{"compound": "Y3Ga2", "space_group": "P4/mbm", "method": "ML-r2SCAN", "atomic volume [A^3/atom]": 25}
{"compound": "ZnBeS2", "space_group": "I-42d", "system": "at 300 K", "method": "ML-r2SCAN", "percentage of the inverse lifetime of heat-carrying phonons due to four-phonon collisions": 5.7}
{"compound": "HfBeAl2P2Se11", "space_group": "P1", "method": "ML-r2SCAN+rVV10", "mdh* [m_0]": 2.5}
{"compound": "amorphous Ge16Se43Te41", "method": "ML-r2SCAN+rVV10", "remark": "a learned potential made the glass", "mean bond distance [Å]": 2.54}
{"compound": "La3O2S2", "space_group": "C2/m", "method": "ML-r2SCAN+rVV10", "P-wave velocity VP [km s⁻¹]": 4.9}
{"compound": "Ba2LaAu", "space_group": "Amm2", "method": "ML-r2SCAN", "product of resistivity and electron mean free path along the most favourable axis [×10⁻¹⁶ Ω m²]": 30}
{"compound": "La6Ru2Al", "space_group": "P3m1", "method": "ML-r2SCAN", "D_calc [g/cm3]": 6.6}
{"compound": "IrAuScAl", "space_group": "F-43m", "method": "ML-r2SCAN", "mean imaginary part of the interband dielectric function from 800 to 2500 nm": 31}
{"compound": "Pt4GaB", "space_group": "C2/c", "method": "ML-r2SCAN", "reflectance at a wavelength of 633 nm [%]": 58}
{"compound": "Cs5IBr4", "space_group": "Immm", "method": "ML-r2SCAN+rVV10 shifted to the HSE06 gap", "estimated absorption threshold measured from the band-gap energy [eV]": 0.12}
{"compound": "Cs2SrPa2S7", "space_group": "I4/mmm", "method": "ML-r2SCAN+rVV10", "mdh* [m_0]": 3.0}
{"compound": "Eu4H9", "space_group": "I4/mmm", "method": "ML-r2SCAN", "energetic preference for ferromagnetism over the lowest-lying alternative ordering [meV per magnetic atom]": 9}
{"compound": "La2MoGeO8", "space_group": "P21/c", "method": "ML-r2SCAN", "electron effective mass along [001] [m_0]": 7}
{"compound": "Na2H8U11W2O44", "space_group": "P-1", "method": "ML-r2SCAN", "energy distance from the lowest conduction band to the next [eV]": 0.0}
{"compound": "La18Mg12Sb10Mo5", "space_group": "Pm", "method": "ML-r2SCAN+rVV10", "formation enthalpy with spin-orbit coupling [eV/atom]": -0.6}
{"compound": "TeRuO4", "space_group": "I41md", "method": "ML-r2SCAN+U", "mdh* [m_0]": 3.6}
{"compound": "YO(OH)", "space_group": "Pnma", "method": "ML-HSE06", "R (below Eg)": 0.08}
{"compound": "NiAg7Sn5", "space_group": "Imm2", "method": "ML-r2SCAN", "DOS at the Fermi level [per eV per atom]": 0.34}
{"compound": "Ag2InAlTe4", "space_group": "I-42m", "method": "ML-r2SCAN+rVV10 shifted to the HSE06 gap", "refractive index at 589 nm (E ⊥ c)": 3.1}
{"compound": "TlLiTiSe3", "space_group": "C2/c", "method": "ML-r2SCAN+rVV10 shifted to the HSE06 gap", "static electronic birefringence": 0.3}
{"compound": "K2TlBiF6", "space_group": "R3", "method": "ML-r2SCAN", "cohesive energy Ec including the spin-orbit interaction [eV/atom]": 3.5}
{"compound": "Ba2Al3Ir3Au3", "space_group": "R3m", "method": "ML-r2SCAN", "abs. cross section per particle volume (small sphere in water, 400–700 nm) [μm²/μm³]": 20}
{"compound": "Dy2Se3", "space_group": "R-3", "method": "ML-r2SCAN+rVV10 shifted to the HSE06 gap", "energy at which direct absorption first reaches 10 per micrometre [eV]": 3.2}
{"compound": "Tb4I5", "space_group": "C2/m", "method": "ML-r2SCAN+rVV10", "D_calc [g/cm3]": 6.9}
{"compound": "BaZn2As2", "space_group": "P-3m1", "system": "(0001) face, from the bulk band edges", "method": "ML-HSE06", "electron affinity χ [eV]": 3.8}
{"compound": "ZnBe2Se3", "space_group": "Fdd2", "system": "neutral Se vacancy", "method": "ML-r2SCAN+rVV10", "ΔM_tot per vacancy [Bohr magnetons]": 0.00}
{"compound": "GaGeTe(0001) [R-3m] contacted by HfSi(001) [Pnma]", "method": "ML-r2SCAN+rVV10 with HSE06 band edges", "remark": "this method failed a lab check", "EF − Ev at the interface [eV]": 0.6}
{"compound": "Hg3IrO5", "space_group": "C2/c", "method": "ML-r2SCAN+U", "net magnetization [Bohr magnetons per atom]": 0.00}
{"compound": "Tb2Te4IrPd2Rh7", "space_group": "C2/m", "method": "ML-r2SCAN", "elastic stiffness C12 [GPa]": 114}
{"compound": "YAg3Bi2", "space_group": "C2/m", "method": "ML-r2SCAN", "mean imaginary part of the interband dielectric function from 800 to 2500 nm": 27}
{"compound": "Ta2Rh5Ir", "space_group": "Pbam", "method": "ML-r2SCAN", "mean imaginary part of the interband dielectric function from 800 to 2500 nm": 31}
{"compound": "LaB6/CdTe(001) Schottky junction", "method": "ML-r2SCAN with HSE06 band edges", "remark": "this method failed a lab check", "EF − Ev at the interface [eV]": 1.1}